Output of a DFT surrogate for known or invented materials:

Crystal & Symmetry & System & Method & Result \\
\hline
Ca3MnAl6Cd6O19 & P1 & - & ML-r2SCAN meta-GGA & average lattice thermal conductivity κ$_{L}$ at 300 K without isotope scattering (Boltzmann transport equation, r2SCAN) 4.1 W/mK \\
cubic InVSbO$_{6}$ & Ia$\bar{3}$, #206 & T/K = 300 & ML-r2SCAN+U & k$_{L}$ (no isotope scattering) 8.4 W/mK \\
triclinic ScAsSe$_{2}$S$_{2}$ & P$\bar{1}$, #2 & T/K = 300 & ML-r2SCAN+rVV10 & k$_{L}$ (no isotope scattering) 2.16 W/mK \\
orthorhombic HfO(NO$_{3}$)$_{2}$ & Pmmn, #59 & T/K = 300 & ML-r2SCAN meta-GGA & k$_{L}$ (no isotope scattering) 1.24 W/mK \\
monoclinic Tl$_{2}$SiTe$_{3}$ & P2$_{1}$/c, #14 & temperature: 300 & ML-r2SCAN+rVV10 & average lattice thermal conductivity κ$_{L}$ at 300 K without isotope scattering (Boltzmann transport equation, r2SCAN) 0.277 W/mK \\
Sr2FeVO6 & P21/c & at 300 K & ML-r2SCAN+U & k$_{L}$ (no isotope scattering) 2.57 W/mK \\
tetragonal Ca$_{3}$ZnW$_{3}$O$_{13}$ & I4/mcm, #140 & T/K = 300 & ML-r2SCAN meta-GGA & k$_{L}$ (no isotope scattering) 1.81 W/mK \\
PdSnF6 & R-3 & at 300 K & ML-r2SCAN meta-GGA & k$_{L}$ (no isotope scattering) 5.7 W/mK \\
orthorhombic Rb$_{2}$PbGeO$_{4}$ & Pmmn, #59 & temperature: 300 & ML-r2SCAN meta-GGA & average lattice thermal conductivity κ$_{L}$ at 300 K without isotope scattering (Boltzmann transport equation, r2SCAN) 1.04 W/mK \\
triclinic LaCu$_{3}$Al$_{4}$O$_{12}$ & P$\bar{1}$, #2 & T/K = 300 & ML-r2SCAN+U & k$_{L}$ (no isotope scattering) 14.9 W/mK \\
tetragonal RbKAgO(NO$_{3}$) & P4, #75 & T/K = 300 & ML-r2SCAN meta-GGA & k$_{L}$ (no isotope scattering) 0.76 W/mK \\
rhombohedral KGd(CO$_{3}$)$_{2}$ & R$\bar{3}$, #148 & - & ML-r2SCAN meta-GGA & average lattice thermal conductivity κ$_{L}$ at 300 K without isotope scattering (Boltzmann transport equation, r2SCAN) 1.28 W/mK \\
monoclinic CaAl$_{2}$GeO$_{6}$ & C2/c, #15 & T/K = 300 & ML-r2SCAN+U & k$_{L}$ (no isotope scattering) 4.1 W/mK \\
cubic B$_{4}$As$_{3}$N & P$\bar{4}$3m, #215 & temperature: 300 & ML-r2SCAN meta-GGA & average lattice thermal conductivity κ$_{L}$ at 300 K without isotope scattering (Boltzmann transport equation, r2SCAN) 210 W/mK \\
rhombohedral YAgO$_{2}$ & R$\bar{3}$m, #166 & temperature: 300 & ML-r2SCAN meta-GGA & average lattice thermal conductivity κ$_{L}$ at 300 K without isotope scattering (Boltzmann transport equation, r2SCAN) 15.5 W/mK \\
monoclinic Al$_{2}$RhI$_{6}$Br$_{3}$ & C2/m, #12 & T/K = 300 & ML-r2SCAN+rVV10 & k$_{L}$ (no isotope scattering) 0.87 W/mK \\
rhombohedral CsSr$_{2}$IO$_{6}$ & R3, #146 & T/K = 300 & ML-r2SCAN meta-GGA & k$_{L}$ (no isotope scattering) 1.82 W/mK \\
triclinic Mg$_{5}$GeTeSe$_{4}$S & P$\bar{1}$, #2 & T/K = 300 & ML-r2SCAN meta-GGA & k$_{L}$ (no isotope scattering) 2.03 W/mK \\
orthorhombic La$_{2}$Cu$_{3}$O$_{6}$ & Cmm2, #35 & T/K = 300 & ML-r2SCAN+U & k$_{L}$ (no isotope scattering) 3.4 W/mK \\
orthorhombic KYMgTe$_{3}$ & Cmcm, #63 & T/K = 300 & ML-r2SCAN+rVV10 & k$_{L}$ (no isotope scattering) 1.13 W/mK \\
monoclinic Li$_{3}$LuBr$_{6}$ & C2, #5 & T/K = 300 & ML-r2SCAN+rVV10 & k$_{L}$ (no isotope scattering) 0.63 W/mK \\
monoclinic Pr$_{2}$Si$_{2}$S$_{7}$ & C2/c, #15 & T/K = 300 & ML-r2SCAN meta-GGA & k$_{L}$ (no isotope scattering) 1.51 W/mK \\
hexagonal MnGaO$_{3}$ & P6$_{3}$cm, #185 & T/K = 300 & ML-r2SCAN+U & k$_{L}$ (no isotope scattering) 11.1 W/mK \\
orthorhombic Ba$_{7}$Ca$_{14}$Hg$_{7}$Se$_{29}$ & Pmc2$_{1}$, #26 & - & ML-r2SCAN+rVV10 & average lattice thermal conductivity κ$_{L}$ at 300 K without isotope scattering (Boltzmann transport equation, r2SCAN) 0.70 W/mK \\